| Crystal | Theory | Remark | Schottky barrier Φ_n [eV] |
|---|---|---|---|
| tetragonal HfO2 (001) with a monoclinic Ta2Te3 (20-1) overlayer | ML-r2SCAN+rVV10 with HSE06 band edges | this method failed a lab check | 2.43 |